According to ML-r2SCAN+rVV10 with HSE06 band edges, Cs2PtCl6(110) (Fm-3m) grown on Ga2O3(100) (C2/m) has a valence band lineup (Cs2PtCl6 measured from Ga2O3) of 0.0 eV.
According to ML-r2SCAN+rVV10, TlGaBr4 (P21) has a shear modulus μ of 5 GPa.
At the ML-DFT (r2SCAN) level, a Sb3Au/HfSiO4 stack (remark: a learned potential made the glass) shows an ideal work of separation with unrelaxed surfaces of 0.2 J/m².
According to ML-r2SCAN+rVV10 with HSE06 band edges, TaB2(10-11) (P6/mmm) deposited on MoTe2(0001) (P63/mmc) (remark: this method failed a lab check) has a Schottky barrier to the conduction band of 0.3 eV.
According to ML-DFT (r2SCAN), Na3ZnH5 (I4/mcm) has an estimated energy band gap of 4.0 eV.
According to ML-DFT (r2SCAN), HfNiC2 (Amm2) has a resistivity ρ at 300 K of 47 uOhm cm.
At the ML-r2SCAN+rVV10 level, amorphous Sn84Pt16 oxide (remark: a learned potential made the glass) shows a formation energy of -1.7 eV atom⁻¹.
According to ML-DFT (r2SCAN), amorphous 54.1ZnO·28.1SnO2·8.1Ta2O5·9.7SiO2 (remark: a learned potential made the glass) has an ε(0) of 14.